Values estimated by a neural network (not calculations)

| Formula | Symmetry | Theory | Modulus of rigidity (G) [GPa] |
|---|---|---|---|
| Al4GeO8 | C2/m, No. 12 | ML-r²SCAN | 107 |
| TiZn6Co2GeTe3Se8 | I41, No. 80 | ML-r²SCAN+rVV10 | 24 |